Crystal  Theory  Remark  DC dielectric constant
amorphous Si53C21H21O5 at 2.116 g/cm³  ML-DFT (r2SCAN)  a learned potential made the glass  10.3
a-Nb2O5-Ta2O5-WO3 (22.1 mol% Ta2O5 and 7.7 mol% WO3, balance Nb2O5)  ML-DFT (r2SCAN)  a learned potential made the glass  22.2
a-SiO2-TiO2-B2O3 (20.4 mol% TiO2 and 7.5 mol% B2O3, balance SiO2)  ML-DFT (r2SCAN)  a learned potential made the glass  4.97
amorphous Zr47La28Hf25 oxide  ML-DFT (r2SCAN)  a learned potential made the glass  23.2
a-Al0.66Si0.3B0.04OxNy (N/(N+O) = 0.5)  ML-DFT (r2SCAN)  a learned potential made the glass  8.8
a-CaO-SiO2-HfO2 (23 mol% SiO2 and 8 mol% HfO2, balance CaO)  ML-DFT (r2SCAN)  a learned potential made the glass  12.0
a-Al0.78Si0.22OxNy (N/(N+O) = 0.3)  ML-DFT (r2SCAN)  a learned potential made the glass  8.6
a-SiO2-HfO2-MgO-Al2O3 (36.6 mol% HfO2, 20.9 mol% MgO and 4.7 mol% Al2O3, balance SiO2)  ML-DFT (r2SCAN)  a learned potential made the glass  10.0